Estimated by a model fitted to DFT

Formula, Symmetry, Case, Method, Result
hexagonal La2O3, -, O monovacancy in the first coordination shell of substitutional C on the La site, surrogate HSE06, "energy lowering upon pairing, C_La(-5) + v_O(-1) → C_La–v_O(-6) 1 eV"
m-HfO2, -, complex of B replacing a Hf atom and Be substituting for Hf, estimated HSE06, pair binding energy (B_Hf(-1) + Be_Hf(0) → B_Hf–Be_Hf(-1)) 1.24 eV
diamond cubic Si, -, nearest-neighbor pair of a Mn atom at an interstitial site and a Fe_i interstitial, ML-estimated HSE06, stabilization energy of the pair in Fe_i(0) + Mn_i(+1) → Fe_i–Mn_i(+1) 0.63 eV
GaSb-I, -, nearest-neighbor pair of substitutional rhenium on the gallium sublattice and hafnium at a gallium site, ML-estimated HSE06, energy gain upon Hf_Ga(+1) + Re_Ga(+1) → Hf_Ga–Re_Ga(+2) -0.07 eV
wurtzite GaN, -, Hf_Ga-V_N complex, estimated HSE06, binding energy (positive if they attract) (Hf_Ga(+1) + v_N(0) → Hf_Ga–v_N(+1)) 0.38 eV
wurtzite BeO, P63mc, nearest-neighbour configuration of La substituting for Be and Cl occupying one O site, estimated HSE06, binding energy with the Fermi level at mid-gap -0.1 eV
monoclinic ZrO2, P21/c, 1NN complex of Ta occupying one Zr site with P occupying one Zr site, ML-HSE06, binding energy (positive if they attract) (Fermi level at the conduction band's bottom) 0.34 eV
α-Al2O3, -, Ga_Al-C_i pair, ML-estimated HSE06, "energy lowering upon pairing, Ga_Al(0) + C_i(-2) → Ga_Al–C_i(-2) 0.43 eV"
zinc-blende InP, -, nearest-neighbour pair of the Ni interstitial and C occupying one In site, ML-HSE06, binding energy when E_F lies at mid-gap 0.58 eV
anatase (TiO2), -, Li on Ti's site next to Si on Ti's site, estimated HSE06, binding energy of the pair in charge state +1 0.67 eV
cubic BN, -, complex of Ge substituting for B and a H atom at an interstitial site, ML-estimated HSE06, binding energy of the complex formed via Ge_B(+1) + H_i(+1) → Ge_B–H_i(+2) -0.51 eV
β-Si3N4, -, Sn at a Si site beside Ca at a Si site, surrogate HSE06, energy released by the reaction Ca_Si(+1) + Sn_Si(0) → Ca_Si–Sn_Si(+1) 0.29 eV
bixbyite In2O3, -, first-neighbour pair formed by substitutional Zr on the In site and Sr occupying one In site, ML-estimated HSE06, "binding energy, neutral complex from neutral partners 2.54 eV"
wurtzite AlN, -, Cl_i interstitial paired with a H interstitial, estimated HSE06, energy gain upon Cl_i(-1) + H_i(+1) → Cl_i–H_i(0) 1.77 eV
4H-SiC, -, complex formed by a substitutional silver impurity at the carbon site and a substitutional vanadium impurity at the silicon site, surrogate HSE06, pairing energy for Fermi level in the middle of the gap (energy cost of separating the pair) 1.79 eV
diamond, -, Pd_C-Cr_i pair, ML-HSE06, binding energy (positive if they attract) (Pd_C(-1) + Cr_i(+1) → Pd_C–Cr_i(0)) 4.54 eV
Si2N2O, Cmc21, "Cd atom occupying a Si site next to an extra, interstitial Co atom", surrogate HSE06, neutral complex dissociation energy 5.97 eV
bulk 2H-MoS2, -, Fe on the Mo sublattice with one P atom in place of a host S atom as its nearest neighbour, ML-HSE06, stabilization energy of the pair in Fe_Mo(0) + P_S(-1) + h⁺ → Fe_Mo–P_S(0) 0.15 eV
"In0.5Ga0.5As, with In and Ga in alternate (001) planes (the real alloy is mostly random)", -, nearest-neighbour configuration of interstitial In and a single O interstitial, estimated HSE06, equilibrium binding energy at mid-gap 0.37 eV
beta-Ga2O3, -, Sr substituting for Ga paired with substitutional Cu on the Ga site at nearest-neighbour distance, surrogate HSE06, fixed-charge binding energy (q = -2) -0.08 eV
zinc-blende ZnS, F-43m, substitutional Mo on the Zn site paired with interstitial H at nearest-neighbour distance, ML-predicted HSE06, binding energy with pair and constituents neutral 1.5 eV
bixbyite Sc2O3, -, Nb replacing a Sc atom next to Ta on the Sc site, ML-HSE06, binding energy (positive if they attract) (between neutral defects) 0.52 eV
zinc blende SiGe, -, "O atom occupying a Ge lattice site neighboring a vanadium interstitial defect, ordered alloy phase", estimated hybrid DFT (HSE06), binding energy for O_Ge× + vanadiumᵢ× → (O_Ge–vanadiumᵢ)× (> 0 is attractive) 2.12 eV
fluorite CeO2, -, C on O's site next to Se on O's site, surrogate HSE06, charge-conserving binding energy for C_O(+6) + Se_O(0) → C_O–Se_O(+6) 1.18 eV
"crystalline InGaZnO4, with Ga and Zn ordered in rows", -, complex of Ga at a site normally held by Zn and one I atom in place of a host O atom at nearest-neighbour separation, ML-HSE06, binding energy for all-neutral constituents -0.54 eV
fluorite CaF2, -, nearest-neighbor pair of Mg replacing a Ca atom and Ge replacing a Ca atom, estimated HSE06, charge-neutral pair binding energy 0.24 eV
zinc-blende GaAs, F-43m, niobium at a gallium site paired with sulfur in place of one arsenic atom, estimated HSE06, neutral complex dissociation energy 0.39 eV
rhombohedral perovskite LaAlO3, -, Be on Al's site next to Y on Al's site, estimated HSE06, binding energy (positive if they attract) (Fermi level at the conduction band's bottom) 0.22 eV
tetragonal SrTiO3, I4/mcm, F_O-Sn_Ti complex, ML-HSE06, binding energy for E_F pinned at mid-gap -0.14 eV
alpha-quartz SiO2, P3221, K_i defect and Br substituting for O on neighbouring sites, surrogate HSE06, fixed-charge binding energy (q = 0) 1.86 eV
zinc-blende CdTe, -, Br on Te's site next to Mn on Cd's site, surrogate HSE06, binding energy (positive if they attract) (Br_Te(+1) + Mn_Cd(0) → Br_Te–Mn_Cd(+1)) 0.25 eV
HfZrO4, Pc, "La-on-Zr substitution next to a vacancy on the Zr sublattice, an ordered alloy", ML-estimated HSE06, binding energy of the complex formed via La_Zr(-1) + v_Zr(-1) → La_Zr–v_Zr(-2) 0.56 eV